Estimates from a network trained on simulations for known or invented materials (not first-principles results).

Al<sub>0.52</sub>Ga<sub>0.33</sub>Sc<sub>0.15</sub>O<sub>1.5</sub> glass was studied in ML-HSE06 (remark: a learned potential made the glass), where its predicted E<sub>gap</sub> (incl. tail states) equals 4.85 eV.
Within ML-HSE06, Se<sub>0.86</sub>As<sub>0.14</sub> glass (remark: a learned potential made the glass) is found to have a predicted electronic band gap ignoring tail states of 2.17 eV.
Within ML-HSE06, amorphous S87La13 oxynitride with 15% N (remark: a learned potential made the glass) is found to have a predicted E<sub>gap</sub> (incl. tail states) of 4.58 eV.
amorphous Ge12Sb8S69As11 was studied in ML-r2SCAN+D3 (remark: a learned potential made the glass), where its predicted electronic band gap ignoring tail states equals 2.09 eV.
Ge<sub>0.43</sub>S<sub>0.34</sub>Si<sub>0.15</sub>Se<sub>0.08</sub> glass was studied in ML-HSE06 (remark: a learned potential made the glass), where its predicted electronic band gap ignoring tail states equals 1.90 eV.
amorphous Si68Ta32 oxide was studied in ML-r2SCAN (remark: a learned potential made the glass), where its predicted E<sub>gap</sub> (incl. tail states) equals 4.16 eV.
Within ML-HSE06, Se<sub>0.65</sub>Te<sub>0.15</sub>Ge<sub>0.14</sub>Sb<sub>0.06</sub> glass (remark: a learned potential made the glass) is found to have a predicted electronic band gap ignoring tail states of 1.96 eV.
Al<sub>0.81</sub>La<sub>0.1</sub>Si<sub>0.09</sub>O<sub>1.55</sub> glass was studied in ML-HSE06 (remark: a learned potential made the glass), where its predicted E<sub>gap</sub> (incl. tail states) equals 5.37 eV.
Within ML-HSE06, amorphous Se25Ga4Te71 (remark: a learned potential made the glass) is found to have a predicted electronic band gap ignoring tail states of 1.21 eV.
Within ML-r2SCAN+D3, Te<sub>0.53</sub>As<sub>0.33</sub>Se<sub>0.14</sub> glass (remark: a learned potential made the glass) is found to have a predicted electronic band gap ignoring tail states of 1.06 eV.
S<sub>0.32</sub>Ge<sub>0.24</sub>Te<sub>0.19</sub>As<sub>0.13</sub>Ga<sub>0.12</sub> glass was studied in ML-r2SCAN+D3 (remark: a learned potential made the glass), where its predicted electronic band gap ignoring tail states equals 1.41 eV.
silicon aluminum oxynitride glass (Al/(Si+Al) = 0.49, N/(N+O) = 0.36) was studied in ML-HSE06 (remark: a learned potential made the glass), where its predicted E<sub>gap</sub> (incl. tail states) equals 4.40 eV.